{"formula": "CaAlF5", "sg": "C2/c", "case": "S on F's site", "xc": "ML-HSE06", "remark": "further charges may be stable", "(0/-1) charge transition level above the VBM [eV]": 5.1}